{"formula": "NaSbSe2", "sg": "P21/c", "xc": "ML-DD-r2SCANH with spin-orbit coupling", "estimated band-gap energy [eV]": 1.57}